- amorphous SnO₂-GeO₂-ZnO (43 mol% GeO₂ and 8 mol% ZnO, balance SnO₂): ML-r²SCAN+rVV10 (remark: a learned potential made the glass) formation energy -1.7 eV/atom
- LiBa2AlAs2Te in P2/m, neutral Te vacancy, Te-rich: ML-r2SCAN formation energy 4.3 eV